formula & symmetry & system & method & remark & result \\
\hline
NaAgBi & P4/nmm, No. 129 & neutral vacant Bi site, bismuth-rich environment & ML-r²SCAN+rVV10 & - & defect formation energy 0.92 eV \\
amorphous Al74Ga26 oxide & - & - & ML-r2SCAN & a learned potential made the glass & static dielectric constant 9.3 \\